| compound | space group | system | theory | remark | result |
|---|---|---|---|---|---|
| Al3VO7 | R3m, No. 160 | (11-20) slab, from the bulk band edges | ML-hybrid DFT (HSE06) | - | VBM depth below vacuum 9.3 eV |
| Y2TiO5 | Pnma, No. 62 | - | ML-DFT (r2SCAN) | - | optical dielectric constant 4.2 |
| Im-3m K(110) on Pmc21 AlInN2(010) [wurtzite (10-10)] | - | - | ML-r²SCAN+rVV10 with HSE06 band edges | this method failed a lab check | electron barrier height 0.7 eV |
| Zn3S4 | Fd-3m, No. 227 | (1 0 0) slab | ML-DFT (r2SCAN) | - | r²SCAN ΔE_ads(O) 1.7 eV |
| NiPCO4 | C2/m, No. 12 | - | ML-r²SCAN+U | - | hole eff. mass 5 m₀ |
| a-In0.35Al0.3W0.22Zn0.13O1.76 | - | - | ML-DFT (r2SCAN) | a learned potential made the glass | static dielectric constant 13 |
| Os3Y on amorphous ZrO2 | - | - | ML-DFT (r2SCAN) | a learned potential made the glass | unrelaxed W_ad 3.4 J m⁻² |
| molybdenum(110) contact to monolayer MoSSe (Se side down) | - | - | ML-r²SCAN+rVV10 with HSE06 band edges | this method failed a lab check | electron barrier height 0.9 eV |
| amorphous Zn59Al26Nb15 oxide | - | - | ML-r²SCAN+rVV10 | a learned potential made the glass | formation energy E_f -2.3 eV per atom |
| BiSbO4 | C2/c, No. 15 | C atom occupying an O lattice site | ML-r²SCAN with HSE06 band edges | further charges may be stable | acceptor ionization energy (0/−) 2.9 eV |
| Zn | I4/mmm | dilute Ga solute | ML-DFT (r2SCAN) | - | solution energy E_sol (elemental solute reference) 0.2 eV |
| Fe0.73P0.21Ga0.06 metallic glass | - | - | ML-DFT (r2SCAN) | a learned potential made the glass; the modulus is about 15% above a fully relaxed glass's | Young's modulus (Y) 144 GPa |